Al1 Ni7 V6 (001) surface (C2/m) by ML-RPBE => RPBE adsorption energy of O -0.4 eV
PtSbSe (P213), (100) surface by ML-RPBE => ΔE_CO* (RPBE) -0.4 eV
ScCd (Pm-3m), (110) surface by ML-RPBE => RPBE adsorption energy of C 1.6 eV
Ge1 Zr3 (110) surface (P42/n) by ML-RPBE => RPBE adsorption energy of N -2.1 eV
Ir2 Pd5 (510) surface (C2/m) by ML-RPBE => RPBE adsorption energy of Cl -0.7 eV
Ni3 Y2 Zn2 (001) surface (I4mm) by ML-RPBE => ΔE_CO* (RPBE) -1.3 eV
Ba7 Bi1 O48 Ru16 (10-10) surface (P31m) by an ML model of the study of adsorption in HSE06 (starting from r²SCAN's structures) => HSE06-calculated fluorine adsorption energy ΔE_F 0.2 eV
C3 Re1 W2 (0001) surface (P63/mmc) by ML-RPBE => RPBE adsorption energy of N -1.1 eV
Ni19 P12 Th5 (10-10) surface (P-62m) by an ML model of the study of adsorption in HSE06 (starting from r²SCAN+rVV10's structures) => HSE06-calculated sulfur adsorption energy ΔE_S -2.5 eV
Ga6 Mn1 V7 (105) surface (I4/mmm) by an ML model of the study of adsorption in HSE06+D4 (starting from r²SCAN's structures) => energy of adsorption of hydrogen from D4-corrected HSE06 -1.3 eV
Au2 In1 Sc3 (110) surface (P4/mmm) by ML-DFT-r2SCAN => hydrogen adsorption energy calculated with the r²SCAN functional -0.7 eV
Cu1 In3 Ni2 (001) surface (Cmmm) by ML-RPBE => RPBE adsorption energy of S -1.2 eV
Ga6 Mg1 Zn6 (10-10) surface (P6/mmm) by ML-RPBE => RPBE adsorption energy of H 0.2 eV
Y2Ni2Al3 (C2/m), (201) surface by ML-RPBE => ΔE_OOH* (RPBE) 1.7 eV
Mn1 Zn1 (100) surface (Pm-3m) by ML-DFT-r2SCAN => sulfur adsorption energy calculated with the r²SCAN functional -2.4 eV
Ge1 Ti3 (110) surface (P42/n) by an ML model of the study of adsorption in HSE06+D4 (starting from r²SCAN's structures) => energy of adsorption of hydrogen from D4-corrected HSE06 -1.2 eV
Hf4 Mg1 S1 (100) surface (C2/c) by ML-DFT-r2SCAN => hydrogen adsorption energy calculated with the r²SCAN functional -1.2 eV
Se16 Ti9 Zn1 (010) surface (Pc) by an ML model of the study of adsorption in HSE06+D4 (starting from r²SCAN+rVV10's structures) => energy of adsorption of sulfur from D4-corrected HSE06 -1.0 eV
Ba2 Sb6 Si1 (10-14) surface (R-3m) by ML-RPBE => ΔE_OOH* (RPBE) 2.9 eV
Au1 Gd1 Pt1 Sn2 Y1 (10-12) surface (P63mc) by ML-RPBE => RPBE adsorption energy of H -0.3 eV
H8 Pd3 Sc7 (001) surface (P4/mmm) by ML-DFT-r2SCAN => hydrogen adsorption energy calculated with the r²SCAN functional -0.3 eV
Ir3 Sc2 Zr2 (10-11) surface (R-3m) by ML-DFT-r2SCAN => adsorption energy of OH calculated with the r²SCAN functional -2.4 eV
N1 Si1 Y3 (130) surface (Cmcm) by ML-BEEF-vdW, on RPBE's structures => energy of adsorption E_ad of hydrogen at the BEEF-vdW level -1.2 eV
Co7 Ge1 (0001) surface (P6322) by ML-RPBE => RPBE adsorption energy of Cl -1.0 eV